Wherever a method is named below, the value is a machine-learned estimate of what it would give, not a calculation or measurement. Some random noise has been added.

Using ML-estimated hybrid DFT (HSE06), we find that the binding energy of the complex for neutral defects (energy cost of separating the pair) for Ti on In's site next to interstitial Sc in bixbyite In2O3 (Ia-3) is -0.5 eV.
According to ML-estimated DFT (r2SCAN), the relaxed separation work (lower of the values for leaving the impurity on the film or on the substrate) for Au(001) on B-terminated aluminium diboride-structured NbB2(0001) with 7.0 hydrogen atoms per square nanometre between them (remark: not checked against measurements) equals 0.92 J/m².
Here the E_bind for neutral defects (positive if bound) for a missing O atom adjacent to the F interstitial in zircon-type ZrSiO4 is given by ML-estimated hybrid DFT (HSE06) as 8.5 eV.
ML-estimated DFT (r2SCAN) | the Sn(100)/CuAl2-structured Ni2B(101) interface after the addition of nitrogen at an areal density of 7.5 nm^-2 (remark: not checked against measurements) | work of separation | 0.59 J/m²
For a system consisting of a film of Cu(111) on rock salt-structured LiF(110) with sulfur impurities at 8.1e14 cm⁻² at the interface (remark: this method failed a lab check: a work of adhesion's change between two substrates), the ML-estimated r2SCAN+rVV10 relaxed film-substrate work of separation is 0.4 J/m².
Next is substitutional vanadium on the Hf site neighboring Mo in an interstitial position in m-HfO2, where ML-estimated hybrid DFT (HSE06) puts the binding energy (positive if they attract) (between neutral defects) at about 2.5 eV.
